Within ML-r²SCAN, MgTi3 (P-6m2) is found to have a mean interband ε2 from 800 to 2500 nm of 47.4.
black arsenic was studied in ML-r2SCAN+rVV10, where its mean interband ε2 from 800 to 2500 nm equals 3.0.
Within ML-r²SCAN, MnIr$_{4}$Ga$_{3}$ (R$\bar{3}$m, No. 166) is found to have a mean interband ε2 from 800 to 2500 nm of 23.2.
CaCo$_{2}$Ga$_{2}$ (I4/mmm, No. 139) was studied in ML-r²SCAN, where its mean interband ε2 from 800 to 2500 nm equals 38.0.
tricopper silicide (Cu$_{3}$Si) (I4/mmm, No. 139) was studied in ML-r²SCAN, where its mean interband ε2 from 800 to 2500 nm equals 26.4.
Y$_{3}$S$_{2}$AuZn$_{3}$ (P$\bar{6}$2m, No. 189) was studied in ML-r²SCAN, where its mean interband ε2 from 800 to 2500 nm equals 24.9.
Within ML-r2SCAN+rVV10, PtSrAs$_{2}$ (Cm, No. 8) is found to have a mean interband ε2 from 800 to 2500 nm of 9.1.
LaCu$_{2}$Ru (Fm$\bar{3}$m, No. 225) was studied in ML-r²SCAN, where its mean interband ε2 from 800 to 2500 nm equals 31.4.